These calculated values have been blurred a little, so none is exact.

For reference, the approximate dielectric-dependent hybrid with spin–orbit coupling E$_{v}$(first layer) - E$_{v}$(second layer) for β-Ga2O3/β-Al1.5Ga0.5O3 on β-Al0.5Ga1.5O3(001) (remark: this method failed a lab check: barrier for holes) is 0.09 eV.
For a Ge$_{0.21875}$Si$_{0.78125}$/Ge$_{0.34375}$Si$_{0.65625}$ heterostructure, coherently strained to (110)-oriented Si$_{0.75}$Ge$_{0.25}$, the E$_{v}$(first layer) - E$_{v}$(second layer) at the approximate HSE06 with spin–orbit coupling level of theory is about -0.20 eV.
Density functional theory with approximate HSE06 with spin–orbit coupling puts the E$_{v}$(first layer) - E$_{v}$(second layer) for a Si/Ge$_{0.15625}$Si$_{0.84375}$ heterostructure, coherently strained to (001)-oriented Si$_{0.5}$Ge$_{0.5}$ at -0.04 eV.
Here the E$_{v}$(first layer) - E$_{v}$(second layer) for an InP/In$_{0.625}$Ga$_{0.375}$As$_{0.9375}$P$_{0.0625}$ heterostructure, coherently strained to (001)-oriented InP is given by approximate HSE06 with spin–orbit coupling as -0.3 eV.
Approximate HSE06 with spin–orbit coupling puts the E$_{v}$(first layer) - E$_{v}$(second layer) for a CdS/Cd$_{0.625}$Zn$_{0.375}$Se heterostructure, coherently strained to (001)-oriented InP at about -0.53 eV.
